# Predictions of a model fitted to DFT for known or invented materials (not first-principles results)

We ran ML-r2SCAN meta-GGA on Au2TiTe6 (P1, No. 1) and found that its Drude plasma frequency is 2.1 eV. We ran ML-r2SCAN meta-GGA on Sc2Sb (P4/nmm, No. 129) and found that its Drude plasma frequency is 2.8 eV. We ran ML-r2SCAN meta-GGA on Zr3AuSn3 (Imm2, No. 44) and found that its Drude plasma frequency is 2.6 eV. When HfGe (Pnma) is calculated with ML-r2SCAN meta-GGA, the Drude plasma frequency is 2.5 eV.